Estimates from a network trained on simulations for materials that may not exist (not simulated directly).

tetragonal MoO2(101)/orthorhombic Zn2SnO4(101) [spinel (111)] by ML-r2SCAN+rVV10 with HSE06 band edges (remark: this method failed a lab check) → electron Schottky barrier -0.2 eV
Y5HgTe4(110) surface in I4/m, no. 87 by ML-r2SCAN meta-GGA → workfunction 3.0 eV
Ti3C2Cl2 contact to ML MoTe2 by ML-r2SCAN+rVV10 with HSE06 band edges (remark: this method failed a lab check) → electron Schottky barrier 0.9 eV
Al3Mo on an a-Al2O3 substrate by ML-r2SCAN meta-GGA (remark: a learned potential made the glass) → unrelaxed work of adhesion 1.4 J m-2
ordered SnSe0.6S0.4(001) surface in P2_1, no. 4 by ML-r2SCAN meta-GGA → specific surface energy 0.1 J m-2
crystalline TaYN2 on amorphous ZrO2 by ML-r2SCAN meta-GGA (remark: a learned potential made the glass; this method failed a lab check) → WF_eff 3.6 eV
Sc18Mo2TeO36 in P-3, no. 147 by ML-r2SCAN meta-GGA → me* 12 m_0
film of Al3Sc(111) on MgCO3(10−14) by ML-r2SCAN+rVV10 (remark: this method failed a lab check) → interfacial work of separation 0.5 J m-2
Ta5Mo4Mn(13-1) surface in C2/m, no. 12 by ML-r2SCAN meta-GGA → Ead of C using r²SCAN 0.7 eV
Ba2CaB6O12 in R-3, no. 148 by ML-r2SCAN meta-GGA (remark: without LO-TO splitting) → highest Γ-point phonon frequency 1531 1/cm
Bi2CaSe4 in Fd-3m, no. 227 by ML-r2SCAN+rVV10 → hole effective mass 1.6 m_0
Zr2Si/Ga2AsP(110) Schottky contact by ML-r2SCAN meta-GGA → energy per unit interface area 0.3 J m-2